ML-DFT-HSE06 predicts that Ra2LuNpO6 in Fm-3m has a predicted band gap of 3.1 eV. ML-r²SCAN+rVV10 with HSE06 band edges gives the point defect Ge_i in GeS2 in I-42d (remark: further charges may be stable) a transition level above valence band (0/-1) of 2.5 eV.